Surrogate-model predictions

We ran ML-r2SCAN+rVV10 on tetragonal Sn(100) on top of cubic AlAs(110) (remark: this method failed a lab check: work of separation) and found that its work of separation is 0.74 J m-2.
We ran ML-r2SCAN+rVV10 on hexagonal Tc(0001) on top of tetragonal ZnGeAs$_2$(110) (remark: this method failed a lab check: work of separation) and found that its work of separation is 2.59 J m-2.
We ran ML-r2SCAN+rVV10 on P-62m TaN(11-20) on P-3m1 Mg3Sb2(10-11) (remark: this method failed a lab check: work of separation) and found that its work of separation is 1.11 J m-2.
When cubic V$_3$Sb(110) on top of hexagonal YGa$_2$(11$\bar{2}$0) is calculated with ML-r2SCAN+rVV10, the work of separation is 3.69 J m-2.
When cubic KMnF$_3$(111) on top of δ-UO$_3$(110) is calculated with ML-r2SCAN+rVV10, the work of separation is 1.27 J m-2.
We ran ML-r2SCAN+rVV10 on rhombohedral PdCoO$_2$(01$\bar{1}$5) on top of hexagonal Cr$_2$AlC(0001) and found that its work of separation is 3.94 J m-2.
We ran ML-r2SCAN+rVV10 on P63mc KSnAs(10-10) on I4/mmm Ca4P2O(101) and found that its work of separation is 0.85 J m-2.
We ran ML-r2SCAN+rVV10 on MAX-phase Zr$_2$InN(10$\bar{1}$0) on top of L12 Ni$_3$Si(100) and found that its work of separation is 2.71 J m-2.
When cubic TmAu(100) on top of monoclinic Nb$_6$C$_5$(11$\bar{1}$) is calculated with ML-r2SCAN+rVV10, the work of separation is 3.37 J m-2.
When P-4m2 Si3Ge(112) [diamond structure (110)] on Cc Ga2Se3(010) is calculated with ML-r2SCAN+rVV10, the work of separation is 1.7 J m-2.
We ran ML-r2SCAN+rVV10 on hexagonal YB$_2$(11$\bar{2}$0) on top of tetragonal Ta$_2$B(001) and found that its work of separation is 3.63 J m-2.
We ran ML-r2SCAN+rVV10 on C2/c Bi2Se3O10(100) on Fm-3m GeTe(111) and found that its work of separation is 0.39 J m-2.
When orthorhombic ZrSi(010) on top of L12 ScRh$_3$(110) is calculated with ML-r2SCAN+rVV10, the work of separation is 4.31 J m-2.
When Pn-3m SiC2N4(100) on C2/c Y2GeO5(10-1) is calculated with ML-r2SCAN+rVV10, the work of separation is 1.09 J m-2.
When orthorhombic Nb$_2$B$_3$(010) on top of orthorhombic YCuS$_2$(100) is calculated with ML-r2SCAN+rVV10 (remark: this method failed a lab check: work of separation), the work of separation is 1.56 J m-2.
We ran ML-r2SCAN+rVV10 on rhombohedral TlBiS$_2$(0001) on top of tetragonal BaMoO$_4$(112) and found that its work of separation is 0.31 J m-2.
When hexagonal BaAg$_5$(0001) on top of rhombohedral Al$_4$C$_3$(0001) is calculated with ML-r2SCAN+rVV10 (remark: this method failed a lab check: work of separation), the work of separation is 1.27 J m-2.
We ran ML-r2SCAN+rVV10 on hexagonal LaCu$_2$(0001) on top of tetragonal ZrSiSe(001) and found that its work of separation is 1.66 J m-2.
We ran ML-r2SCAN+rVV10 on cubic Ir(111) on top of tetragonal CdAs$_2$(110) (remark: this method failed a lab check: work of separation) and found that its work of separation is 2.17 J m-2.
We ran ML-r2SCAN+rVV10 on cubic LaRu$_2$(111) on top of orthorhombic Mo$_2$C(010) and found that its work of separation is 3.8 J m-2.
When cubic Ti$_2$C(111) on top of monoclinic Ga$_4$GeO$_8$(20$\bar{1}$) is calculated with ML-r2SCAN+rVV10 (remark: this method failed a lab check: work of separation), the work of separation is 4.17 J m-2.
We ran ML-r2SCAN+rVV10 on Bi(0001) on top of RuO$_2$(101) (remark: this method has passed no lab check, and failed one on pairs that react) and found that its work of separation is 0.78 J m-2.
When hcp Er(10$\bar{1}$0) on top of tetragonal Cr$_5$B$_3$(001) is calculated with ML-r2SCAN+rVV10, the work of separation is 4.1 J m-2.
When Pnnm PtGe2(110) on P-6m2 MoP(10-11) is calculated with ML-r2SCAN+rVV10, the work of separation is 2.32 J m-2.
We ran ML-r2SCAN+rVV10 on cubic KZnF$_3$(100) on top of cubic BaSnO$_3$(110) and found that its work of separation is 1.62 J m-2.
When tetragonal BaO$_2$(001) on top of tetragonal Bi$_2$O$_2$Se(101) is calculated with ML-r2SCAN+rVV10, the work of separation is 0.43 J m-2.
When Fd-3m YNi2(100) on P-421m BaSe3(001) is calculated with ML-r2SCAN+rVV10 (remark: this method failed a lab check: work of separation), the work of separation is 3.71 J m-2.
We ran ML-r2SCAN+rVV10 on α-V$_3$S(101) on top of monoclinic ZnV$_2$O$_6$(001) (remark: this method failed a lab check: work of separation) and found that its work of separation is 2.4 J m-2.
We ran ML-r2SCAN+rVV10 on I4/mcm Fe2B(101) on P6/mmm LaZn5(10-10) and found that its work of separation is 3.05 J m-2.
We ran ML-r2SCAN+rVV10 on tetragonal ZnSnP$_2$(100) on top of cubic CaS(100) and found that its work of separation is 0.39 J m-2.
When hexagonal TaSi$_2$(10$\bar{1}$1) on top of trigonal Ta$_2$C(10$\bar{1}$0) is calculated with ML-r2SCAN+rVV10, the work of separation is 5.21 J m-2.
We ran ML-r2SCAN+rVV10 on Mg(0001) on top of La$_2$SiO$_5$($\bar{1}$01) (remark: this method failed a lab check: a work of adhesion's change between two substrates) and found that its work of separation is 0.78 J m-2.